Neural-network predictions for materials that may not exist:

- ScFe3 intermetallic in Pnma: ML-r2SCAN elastic shear modulus 61 GPa
- Y2PdPt3Ge4 (yttrium palladium platinum germanide) in P-4m2: ML-r2SCAN elastic shear modulus 31.0 GPa